Y(0001)/rutile-structured TiO₂(101) by ML-r²SCAN+rVV10 with HSE06 band edges → electron barrier 0.36 eV
UPt₃Cs₂S₆ (Fmmm) by ML-r²SCAN+rVV10 → mean electron mass 2.43 m_e
CoHfSb (F-43m) by ML-r²SCAN, quasi-harmonic to first order → mean linear thermal expansion at 300 K by r2SCAN 7.7 10⁻⁶/K
bilayer SnSb2Te4 by ML-r²SCAN+rVV10 (remark: this method failed a lab check) → work of separation 0.326 J/m²